ML estimates for real and hypothetical materials

ML-DFT (r2SCAN) predicts that Si4Ni (100) in No. 87 has an adsorption energy E_ads of H at the r2SCAN level of -0.33 eV.
ML-RPBE gives the (10-10) surface of Ba6NiCu in P-31c a DFT-RPBE CH3 adsorption energy of 0.56 eV.
ML-RPBE predicts that MgIr2Si2 (112) in No. 139 has an adsorption energy of atomic nitrogen at the GGA-RPBE level of 0.02 eV.
ML-RPBE gives the (001) surface of Nb2Rh3Zn in P4/nmm an adsorption energy of atomic hydrogen at the GGA-RPBE level of -0.17 eV.
an ML model of the study of adsorption in HSE06 (starting from r²SCAN's structures) gives HfZrSe3 (112) in No. 12 a DFT-HSE06 adsorption energy of atomic chlorine of -1.77 eV.
ML-DFT (r2SCAN) gives V3MoN4 (104) in No. 115 a r²SCAN adsorption energy of CO of -1.93 eV.
ML-DFT (r2SCAN) gives BaSrPd2Ga2 (01-12) in No. 164 an adsorption energy E_ads of C at the r2SCAN level of 3.27 eV.
ML-RPBE gives the (110) surface of FeCrO4 in C2/m a DFT-RPBE CO adsorption energy of -0.14 eV.